Machine-learning estimates, not calculations

monoclinic zirconium dioxide [P21/c, no. 14], Cu at an interstitial site next to Zr-site W by estimated HSE -> Eb (Fermi level at the host's own trapped hole's level, positive = bound) -0.85 eV
HfO2 [P21/c], N migration by the interstitial mechanism, monoclinic, charge +3 by surrogate r²SCAN -> migration barrier 1.86 eV